Read every value below as a machine-learned estimate of what the stated method would give, not as a calculation or measurement. Some random noise has been added.

The value we adopt for the ML-estimated hybrid DFT (HSE06) interstitial trapping energy (energy before capture minus energy after, neutral charge states throughout) of a monovacancy with three Bi substituted in its first shell in silicon after capturing an extra Pt atom between lattice sites is about 1.0 eV.
Going by ML-estimated DFT (r2SCAN), the relaxed separation energy per unit area for the Cu(111)/SiO₂(101) (α-cristobalite type) junction incorporating a sheet density of 3.7e14 S atoms per cm² (remark: not checked against measurements) should be 0.05 J/m^2.
[ML-estimated DFT (r2SCAN)] The interface segregation energy (lowest-energy interface site minus semiconductor bulk site) for an extra Pt atom between lattice sites at the plane of contact between OsB₂ and Ge(100) (remark: an idealized interface) is -2.15 eV.
ML-estimated DFT (r2SCAN) puts the interfacial work of separation for the NiAl(110)/MnP-type NiSi(111) interface with H at an areal density of 3.5 nm^-2 (remark: not checked against measurements) at 2.2 J/m^2.
ML-estimated hybrid DFT (HSE06) | vanadium incorporated on the Zn sublattice next to S in an interstitial position in wurtzite ZnO | binding energy (positive if they attract) (between neutral defects) | 3.2 eV
For substitutional ruthenium paired with the boron interstitial in diamond cubic Si (Fd-3m, no. 227), ML-estimated hybrid DFT (HSE06) gives the binding energy (neutral pair from neutral constituents, positive means attraction) as 2.4 eV.
The entry for Re occupying one Mo site next to Te on the Se sublattice in MoSe₂ monolayer records the ML-estimated hybrid DFT (HSE06) defect-pair binding energy (all species neutral, positive for attraction) as 0.6 eV.
This section concerns the Zr-F pair (Zr_i–F_Si) in Si, whose association energy (neutral pair from neutral constituents, positive if bound) in ML-estimated hybrid DFT (HSE06) is 2.8 eV.
